Surrogate-model predictions for real and hypothetical materials (not first-principles results)

VBi22P7O25 in P1; ML-r2SCAN meta-GGA; predicted minimum direct band gap: 0.92 eV
H13C19Br3O4F2 in P-1; ML-r²SCAN+rVV10; predicted minimum direct band gap: 2.85 eV